Sr8Y3GaAs4O8 in C2/c was studied in ML-DFT-r2SCAN, where its vibrational free energy (200 K) equals 19 meV/atom. Sc3O3N in Pnma was studied in ML-DFT-r2SCAN, where its vibrational free energy (200 K) equals 63 meV/atom. CdAg2GeTe4 in I-42m, #121 was studied in ML-r²SCAN+rVV10, where its vibrational free energy (200 K) equals -23 meV/atom. Within ML-DFT-r2SCAN, Fr9Cs3Am4Sb8O24 in P-3m1 is found to have a vibrational free energy (200 K) of 13 meV/atom. In2PbO4 in Pnma, #62 was studied in ML-r²SCAN+rVV10, where its vibrational free energy (200 K) equals 34 meV/atom. Al2Mg2Se4S in P-3m1, #164 was studied in ML-r²SCAN+rVV10, where its vibrational free energy (200 K) equals 18 meV/atom. cobaltite (CoAsS) was studied in ML-DFT-r2SCAN, where its vibrational free energy (200 K) equals 40 meV/atom. Within ML-DFT-r2SCAN, Sr9Li2Ca6Mg in Pbcm is found to have a vibrational free energy (200 K) of -22 meV/atom. Y9Sn3Pd2C4 in Pm-3m was studied in ML-DFT-r2SCAN, where its vibrational free energy (200 K) equals 12 meV/atom. Cd2AgBSe4 in I-4, #82 was studied in ML-r²SCAN+rVV10, where its vibrational free energy (200 K) equals 1 meV/atom. LiGaTe2 in I-42d was studied in ML-r²SCAN+rVV10, where its vibrational free energy (200 K) equals 1 meV/atom. Within ML-DFT-r2SCAN, Hf3Sc5O8 in C2/m, #12 is found to have a vibrational free energy (200 K) of 48 meV/atom. MnBaF4 in Cmc21, #36 was studied in ML-r²SCAN+U, where its vibrational free energy (200 K) equals 18 meV/atom. CoV3Ti11N14 in R-3, #148 was studied in ML-DFT-r2SCAN, where its vibrational free energy (200 K) equals 66 meV/atom. Within ML-DFT-r2SCAN, BaTi4P6O24 in R-3, #148 is found to have a vibrational free energy (200 K) of 84 meV/atom. In2SrO4 in Pnma, #62 was studied in ML-DFT-r2SCAN, where its vibrational free energy (200 K) equals 43 meV/atom. V2PdSrO8 in C2/m, #12 was studied in ML-DFT-r2SCAN, where its vibrational free energy (200 K) equals 62 meV/atom. Within ML-DFT-r2SCAN, TiFe2O5 in Pnma, #62 is found to have a vibrational free energy (200 K) of 61 meV/atom. Within ML-DFT-r2SCAN, Pd2Y2DySr4I3O12 in P4/mmm, #123 is found to have a vibrational free energy (200 K) of 30 meV/atom. CsRbCd2F6 in P4/mmm was studied in ML-DFT-r2SCAN, where its vibrational free energy (200 K) equals 4 meV/atom. Within ML-r²SCAN+U, MoCuO4 in P21, #4 is found to have a vibrational free energy (200 K) of 59 meV/atom. MnFeSiO4 in Pnma was studied in ML-r²SCAN+U, where its vibrational free energy (200 K) equals 66 meV/atom. Ag2BaSiTeS3 in P1, #1 was studied in ML-DFT-r2SCAN, where its vibrational free energy (200 K) equals -2 meV/atom. Pb2(CO3)Br2 in Pbcn was studied in ML-DFT-r2SCAN, where its vibrational free energy (200 K) equals 30 meV/atom. Within ML-DFT-r2SCAN, K3Sc5N8 in R-3m, #166 is found to have a vibrational free energy (200 K) of 53 meV/atom. GaZnTlSe3 in Cm, #8 was studied in ML-r²SCAN+rVV10, where its vibrational free energy (200 K) equals -14 meV/atom. Ni2SO3F2 in Pnma, #62 was studied in ML-r²SCAN+U, where its vibrational free energy (200 K) equals 61 meV/atom. Within ML-DFT-r2SCAN, AuRhSnSe4 in Imma is found to have a vibrational free energy (200 K) of -2 meV/atom. Ca6P3O in Cmc21 was studied in ML-r²SCAN+U, where its vibrational free energy (200 K) equals 19 meV/atom. Within ML-DFT-r2SCAN, YMg2F7 in P41212 is found to have a vibrational free energy (200 K) of 44 meV/atom. Within ML-r²SCAN+rVV10, SiTeS in Ima2, #46 is found to have a vibrational free energy (200 K) of 16 meV/atom. CoSbWO7 in Pnnm, #58 was studied in ML-DFT-r2SCAN, where its vibrational free energy (200 K) equals 65 meV/atom.